Wherever a method is named below, the value is a machine-learned estimate of what it would give, not a calculation or measurement. Some random noise has been added.

Next is Si-I containing an interstitial Ta atom attached to a complex of one vacancy and four Mg on adjoining lattice sites (remark: all defects neutral), where ML-predicted HSE puts the interstitial trapping energy at 2.2 eV.
The ML-predicted HSE prediction for the E_bind (energy released on pairing) for neutral pair from neutral constituents of Si on O's site next to interstitial Sc in β-Ga2O3 (C2/m) is 0.3 eV.
The ML-predicted r²SCAN functional places the bulk-to-interface transfer energy (dopant energy at the best interface site minus that in the semiconductor) for one Co atom in an interstitial position at an interface site in the a-Al₀.₆Ti₀.₄O₁.₇/Si(100) stack (remark: an idealized interface; a learned potential made the glass) at about -0.13 eV.
For a pair made of a Mn interstitial defect and a S interstitial defect in rhombohedral lanthanum aluminum oxide, we find the ML-predicted HSE binding energy (neutral defects, positive means attraction) to be 3.3 eV.
For a system consisting of one W atom in an interstitial position at the junction of a-Al₀.₇Ca₀.₃O₁.₃₅ and SiGe₃(001) (remark: an idealized interface; a learned potential made the glass), the ML-predicted r²SCAN interfacial segregation energy is -0.6 eV.
Based on ML-predicted r²SCAN, the energy of segregation (dopant at the optimal interface site minus dopant in the semiconductor) for the Pd_i defect sitting between the Ca₅Si₃ film and the Ge(111) surface (remark: an idealized interface) is estimated at -1.93 eV.
For the Cr interstitial at the interface of LaSn₃ on Si(100) (remark: an idealized interface), the ML-predicted r²SCAN interface segregation energy is -1.0 eV.
The ML-predicted r2SCAN+rVV10 data give the interfacial work of separation (both surfaces relaxed, impurity retained by the one that binds it more strongly) for the Cr(110)/rock salt-type TaN(001) boundary decorated with 3.5 atoms of O per square nanometre (remark: this method has passed no lab check, and failed one on pairs that react) as about 2.8 J/m^2.
What does ML-predicted r2SCAN+rVV10 give for the relaxed separation work (lower of the values for leaving the impurity on the film or on the substrate) of the Pd(111)/SrSnO₃(001) interface after the addition of 0.86 ML of S (remark: this method failed a lab check: a work of adhesion's change between two substrates)? 0.6 J/m^2.
Evaluating the neutral-interstitial binding energy for interstitial Co attached to a single Be2V defect in diamond-cubic Ge (Fd-3m) with ML-predicted HSE gives 2.29 eV.
The pairing energy (neutral pair from neutral constituents, positive = bound) for a complex of interstitial niobium and interstitial zinc in 4H-SiC, according to ML-predicted HSE, is 1.61 eV.
Next is the C-In pair (C_i–In_Si) in zinc-blende Si0.5Ge0.5 (F-43m, an ordered alloy), where ML-predicted HSE puts the binding energy of the complex for neutral defects (positive if bound) at about 0.9 eV.
Property: impurity-modified work of separation; system: a film of Ag(111) on TiN(110) with B at 9.2 atoms per nm² at the interface (remark: this method has passed no lab check, and failed one on pairs that react); ML-predicted r2SCAN+rVV10 value: 2.09 J/m^2.
The table lists the ML-predicted HSE pair binding energy for neutral pair from neutral constituents (energy released on pairing) for the copper-lithium pair (Cu_i–Li_i) in cubic Sc2O3 as 0.9 eV.
Our ML-predicted HSE estimate of the binding energy (isolated defects minus complex) for neutral pair from neutral constituents for Br_N–P_Al in 2H-aluminum nitride is 0.1 eV.
Q: What is the ML-predicted r²SCAN segregation energy (minimum dopant energy over interface sites minus its energy within the semiconductor) for Al substituting for Si at the interface that Si(100) forms with ScPt₃ (remark: an idealized interface)? A: about -1.4 eV.
